Estimates for ideal, clean interfaces

When P63/mmc C(0001) on I41md TaP(101) is calculated with ML-estimated r²SCAN+rVV10, the work of separation is 0.4 J/m². When the Pd2B(101)/MgAl2O4(111) interface is calculated with ML-estimated r²SCAN+rVV10 (remark: this method failed a lab check: work of separation), the work of separation is 2.2 J/m². When the Th(110)/PrCd(100) interface is calculated with ML-estimated r²SCAN+rVV10, the work of separation is 2 J/m². We ran ML-estimated r²SCAN+rVV10 on the BiPO4(10-10)/ZrGeO4(112) interface and found that its work of separation is 1.4 J/m². When the hexagonal YSi2(10-11)/Na(110) interface is calculated with ML-estimated r²SCAN+rVV10, the work of separation is 0.9 J/m². When the ZrRh3(110)/MgGeP2(110) interface is calculated with ML-estimated r²SCAN+rVV10 (remark: this method failed a lab check: work of separation), the work of separation is 3.7 J/m². When the Sn(100)/Y2Ge2O7(001) interface is calculated with ML-estimated r²SCAN+rVV10 (remark: this method failed a lab check: work of separation), the work of separation is 0.7 J/m². When the BeS(100)/SnO2(100) interface is calculated with ML-estimated r²SCAN+rVV10, the work of separation is 2.1 J/m².